{"compound": "Au2Rh4Mo6Co", "space_group": "No. 71", "method": "ML-r²SCAN", "bare plasma frequency ωpl [eV]": 4.35}